a-HfO$_{2}$ covered by Pd$_{3}$Co by ML-DFT (r2SCAN) (remark: a learned potential made the glass; this method failed a lab check) => effective work function 4.79 eV
a-ZrO$_{2}$ covered by crystalline NbHf, interfacial oxygen 7 nm⁻² by ML-DFT (r2SCAN) (remark: a learned potential made the glass; this method failed a lab check) => effective work function 3.56 eV
a-HfO$_{2}$ covered by crystalline IrNb by ML-DFT (r2SCAN) (remark: a learned potential made the glass; this method failed a lab check) => effective work function 4.19 eV
a-Al$_{2}$O$_{3}$ covered by crystalline Mo$_{3}$AlC$_{4}$ by ML-DFT (r2SCAN) (remark: a learned potential made the glass; this method failed a lab check) => effective work function 3.92 eV
a-HfO$_{2}$ covered by Ta$_{3}$Ni by ML-DFT (r2SCAN) (remark: a learned potential made the glass; this method failed a lab check) => effective work function 3.78 eV
GaW on amorphous HfSiO4 by ML-DFT (r2SCAN) (remark: a learned potential made the glass; this method failed a lab check) => effective work function 4.33 eV
Ni3Ir on amorphous HfO2 by ML-DFT (r2SCAN) (remark: a learned potential made the glass; this method failed a lab check) => effective work function 4.38 eV
ReRh on amorphous HfSiO4 by ML-DFT (r2SCAN) (remark: a learned potential made the glass; this method failed a lab check) => effective work function 4.72 eV